Surrogate-model predictions.

crystal	functional	remark	electron barrier [eV]
GaN channel with an a-SmBO3 dielectric	ML-r2SCAN with hybrid band edges	a learned potential made the glass; this method failed a lab check; 4f levels left out	2.6
amorphous Al0.5Y0.5O1.09N0.27 on Ge7Sn	ML-r2SCAN with hybrid band edges	a learned potential made the glass; this method failed a lab check	2.8